Surrogate-model predictions

a La (0001) (P63/mmc)/Ni5Ge3 (100) (C2) junction was studied in surrogate r2SCAN+rVV10, where its ideal work of separation equals 3.14 J m-2.
a Ta2Se (001) (P4/nmm)/CuS (0001) (P63/mmc) junction was studied in surrogate r2SCAN+rVV10, where its ideal work of separation equals 0.71 J m-2.
a Hf3AlN (001) (Cmcm)/CsICl2 (12-32) (R-3m) junction was studied in surrogate r2SCAN+rVV10 (remark: this method failed a lab check: work of separation), where its ideal work of separation equals 2.69 J m-2.
Within surrogate r2SCAN+rVV10, a Pt2Si (112) (I4/mmm)/BiO2 (100) (C2/c) junction (remark: this method failed a lab check: work of separation) is found to have an ideal work of separation of 1.54 J m-2.